Task: estimate the ML-r2SCAN with hybrid band edges result for amorphous Ge0.6Mg0.4O1.37N0.15 on GaAs (remark: a learned potential made the glass; this method failed a lab check).
Answer: conduction band offset ΔEc (positive if lower in GaAs) 0.88 eV

Q: What does ML-r2SCAN with hybrid band edges give for amorphous Sc0.8Al0.2O1.5 on Ge (remark: a learned potential made the glass; this method failed a lab check)?
A: The conduction band offset ΔEc (positive if lower in Ge) is 2.78 eV.

Task: estimate the ML-r2SCAN with hybrid band edges result for amorphous Nb0.6Sc0.4O2.1 on top of 1L-MoS2 (remark: a learned potential made the glass; this method failed a lab check).
Answer: conduction band offset ΔEc (positive if lower in MoS2) 1.00 eV

Q: What does ML-r2SCAN with hybrid band edges give for amorphous Ho0.9Al0.1O1.29N0.14 on top of GaN (remark: a learned potential made the glass; this method failed a lab check; 4f levels left out)?
A: The conduction band offset ΔEc (positive if lower in GaN) is 1.37 eV.

Q: What does ML-r2SCAN with hybrid band edges give for amorphous In2O3 on top of InGaP2 (remark: a learned potential made the glass; this method failed a lab check)?
A: The conduction band offset ΔEc (positive if lower in InGaP2) is -1.41 eV.

Task: estimate the ML-r2SCAN with hybrid band edges result for amorphous Hf0.7Ti0.3O1.45N0.36 on top of GaSb (remark: a learned potential made the glass; this method failed a lab check).
Answer: conduction band offset ΔEc (positive if lower in GaSb) 1.26 eV

Q: What does ML-r2SCAN with hybrid band edges give for amorphous SnZrO4 on top of GaN (remark: a learned potential made the glass; this method failed a lab check)?
A: The conduction band offset ΔEc (positive if lower in GaN) is -0.03 eV.

Task: estimate the ML-r2SCAN with hybrid band edges result for amorphous CaO on top of InAs (remark: a learned potential made the glass; this method failed a lab check).
Answer: conduction band offset ΔEc (positive if lower in InAs) 2.76 eV

Q: What does ML-r2SCAN with hybrid band edges give for amorphous Si0.8B0.2O1.38N0.35 on top of 4H-SiC (remark: a learned potential made the glass; this method failed a lab check)?
A: The conduction band offset ΔEc (positive if lower in 4H-SiC) is 2.97 eV.

Task: estimate the ML-r2SCAN with hybrid band edges result for amorphous Si0.8Sc0.2O1.63N0.18 on top of 1L-MoTe2 (remark: a learned potential made the glass; this method failed a lab check).
Answer: conduction band offset ΔEc (positive if lower in MoTe2) 2.15 eV

Task: estimate the ML-r2SCAN with hybrid band edges result for amorphous Hf0.5Er0.5O1.5N0.17 on top of 4H-SiC (remark: a learned potential made the glass; this method failed a lab check; 4f levels left out).
Answer: conduction band offset ΔEc (positive if lower in 4H-SiC) 0.38 eV

Task: estimate the ML-r2SCAN with hybrid band edges result for amorphous Y0.7Hf0.3O1.65 on top of GaAs (remark: a learned potential made the glass; this method failed a lab check).
Answer: conduction band offset ΔEc (positive if lower in GaAs) 1.93 eV

Task: estimate the ML-r2SCAN with hybrid band edges result for amorphous La0.6Y0.4O1.5 on top of GaN (remark: a learned potential made the glass; this method failed a lab check).
Answer: conduction band offset ΔEc (positive if lower in GaN) 1.61 eV

Task: estimate the ML-r2SCAN with hybrid band edges result for amorphous Y0.7La0.3O1.5 on top of GaN (remark: a learned potential made the glass; this method failed a lab check).
Answer: conduction band offset ΔEc (positive if lower in GaN) 1.52 eV

Q: What does ML-r2SCAN with hybrid band edges give for amorphous B1O1.09N0.27 on Ge (remark: a learned potential made the glass; this method failed a lab check)?
A: The conduction band offset ΔEc (positive if lower in Ge) is 4.59 eV.

Task: estimate the ML-r2SCAN with hybrid band edges result for amorphous La0.9Hf0.1O0.94Nb0.4 on top of 4H-SiC (remark: a learned potential made the glass; this method failed a lab check).
Answer: conduction band offset ΔEc (positive if lower in 4H-SiC) -0.12 eV

Task: estimate the ML-r2SCAN with hybrid band edges result for amorphous La0.5Ti0.5O1.5P0.17 on 4H-SiC (remark: a learned potential made the glass; this method failed a lab check).
Answer: conduction band offset ΔEc (positive if lower in 4H-SiC) 0.16 eV

Task: estimate the ML-r2SCAN with hybrid band edges result for amorphous La0.8Ti0.2O1.6 on top of GaN (remark: a learned potential made the glass; this method failed a lab check).
Answer: conduction band offset ΔEc (positive if lower in GaN) 1.81 eV

Task: estimate the ML-r2SCAN with hybrid band edges result for amorphous Al0.6Zr0.4O1.24Sb0.31 on top of Si (remark: a learned potential made the glass; this method failed a lab check).
Answer: conduction band offset ΔEc (positive if lower in Si) 1.08 eV

Q: What does ML-r2SCAN with hybrid band edges give for amorphous Ti0.8Y0.2O1.9 on top of Ge (remark: a learned potential made the glass; this method failed a lab check)?
A: The conduction band offset ΔEc (positive if lower in Ge) is 1.34 eV.

Q: What does ML-r2SCAN with hybrid band edges give for amorphous B0.6In0.4O1.5 on 4H-SiC (remark: a learned potential made the glass; this method failed a lab check)?
A: The conduction band offset ΔEc (positive if lower in 4H-SiC) is -0.55 eV.

Task: estimate the ML-r2SCAN with hybrid band edges result for amorphous Hf0.8Al0.2O1.9 on top of Si (remark: a learned potential made the glass; this method failed a lab check).
Answer: conduction band offset ΔEc (positive if lower in Si) 1.56 eV

Q: What does ML-r2SCAN with hybrid band edges give for amorphous ScO0.91N0.39 on top of InAlAs2 (remark: a learned potential made the glass; this method failed a lab check)?
A: The conduction band offset ΔEc (positive if lower in InAlAs2) is 1.28 eV.

Q: What does ML-r2SCAN with hybrid band edges give for amorphous Ge0.6B0.4O1.8 on top of 4H-SiC (remark: a learned potential made the glass; this method failed a lab check)?
A: The conduction band offset ΔEc (positive if lower in 4H-SiC) is 1.13 eV.